Estimates, from a fitted model

# ML-estimated band-gap energy [electronvolts]; ML-estimated volume per atom V₀ [Å^3]
NaPr9YTa3O23: 4.30 14.3
AlAgS6As2: 2.05 22
Sb3GaS6: 1.81 24
Hg0.58Zn0.42Te: 0.53 31
Fe2As2O7: 2.59 12.2
Na2SrSiS4: 4.33 23
Mg2GeSe2S2 (No. 11): 2.48 22
In0.99Al0.01As0.01P0.99: 1.38 25
Ce1.99Nd0.01TeO2: 2.12 22
CuAl0.8Ga0.2O2: 3.20 10.4
HgAg2GeS4: 1.82 23
Ca2.97Sr0.03AsN: 1.47 22
Cd3Sn2Hg2Ge3As10: 0.23 26
Cu2HgSnO0.75S3.25: 0.98 19.8
EuZnSnS4: 2.24 24
Mg0.994Cr0.3Al0.003O5.701: 2.45 14.0